ML-r2SCAN gives TaFe6Ge6 (Immm) a magnetization M of 0.000 μB per atom.
ML-r2SCANh gives Ac4Zn6Se9O30 (Cm, No. 8) a magnetization M of 0.000 μB per atom.